Learned estimates of DFT results for known or invented materials (not first-principles results):

SrPdZn11 (space group C2/m) by ML-DFT-r2SCAN -> light transmittance τ$_v$ of a 10 nm layer 20 %
tetragonal PbPt$_9$OsCu (space group P4/mmm, tetragonal) by ML-DFT-r2SCAN -> light transmittance τ$_v$ of a 10 nm layer 13 %
orthorhombic CuRu$_6$Zr$_5$ (space group Immm, orthorhombic) by ML-DFT-r2SCAN -> light transmittance τ$_v$ of a 10 nm layer 20 %
orthorhombic Ti$_5$Sr$_5$Ge$_6$ (space group Amm2, orthorhombic) by ML-DFT-r2SCAN -> light transmittance τ$_v$ of a 10 nm layer 29 %